Surrogate-model predictions

## Pbam Ti9Se2(010) on Fm-3m YN(100)
ML-predicted r2SCAN+rVV10 results
remark: this method failed a lab check: work of separation
work of separation: 1.89 J/m²

## tetragonal Co<sub>2</sub>B (211) grown on orthorhombic TlF (100)
ML-predicted r2SCAN+rVV10 results
remark: this method failed a lab check: work of separation
work of separation: 0.87 J/m²

## tetragonal Cu<sub>2</sub>HgSiTe<sub>4</sub> (103) grown on orthorhombic Li<sub>2</sub>PdO<sub>2</sub> (001)
ML-predicted r2SCAN+rVV10 results
work of separation: 0.42 J/m²

## tetragonal Ni<sub>3</sub>P (110) grown on orthorhombic TiGe<sub>2</sub> (001)
ML-predicted r2SCAN+rVV10 results
work of separation: 2.71 J/m²

## β-BiF<sub>3</sub> (101) grown on rhombohedral InSe (0001)
ML-predicted r2SCAN+rVV10 results
work of separation: 0.26 J/m²

## P-3m1 SiTe2(10-10) on Fd-3m Si(111)
ML-predicted r2SCAN+rVV10 results
remark: this method failed a lab check: work of separation
work of separation: 1.77 J/m²

## I-4 Ni3P(100) on Fm-3m BaS(100)
ML-predicted r2SCAN+rVV10 results
remark: this method failed a lab check: work of separation
work of separation: 1.4 J/m²

## orthorhombic LiB<sub>3</sub>O<sub>5</sub> (100) grown on orthorhombic GdAlO<sub>3</sub> (100)
ML-predicted r2SCAN+rVV10 results
work of separation: 2.16 J/m²

## cubic Nb<sub>3</sub>Sn (100) grown on orthorhombic LaBO<sub>3</sub> (100)
ML-predicted r2SCAN+rVV10 results
remark: this method failed a lab check: work of separation
work of separation: 1.5 J/m²

## cubic GeTe (110) grown on tetragonal Ca<sub>2</sub>ZnN<sub>2</sub> (001)
ML-predicted r2SCAN+rVV10 results
work of separation: 0.57 J/m²

## rhombohedral MnTiO<sub>3</sub> (01-12) grown on cubic Li<sub>2</sub>S (110)
ML-predicted r2SCAN+rVV10 results
work of separation: 0.85 J/m²

## tetragonal FeNi (001) grown on orthorhombic Si<sub>2</sub>N<sub>2</sub>O (100)
ML-predicted r2SCAN+rVV10 results
remark: this method failed a lab check: work of separation
work of separation: 2.72 J/m²

## Fm-3m RbH(100) on Fd-3m MgAl2O4(100)
ML-predicted r2SCAN+rVV10 results
work of separation: 1.53 J/m²

## P63/mmc Ta4AlC3(0001) on P6/mmm TaB2(10-11)
ML-predicted r2SCAN+rVV10 results
work of separation: 4.49 J/m²

## body-centered cubic V (110) grown on α-BaCu<sub>2</sub>Se<sub>2</sub> (001)
ML-predicted r2SCAN+rVV10 results
remark: this method failed a lab check: work of separation
work of separation: 3.26 J/m²

## Fm-3m HfN(100) on P63/mmc Mo2GaC(10-12)
ML-predicted r2SCAN+rVV10 results
work of separation: 2.65 J/m²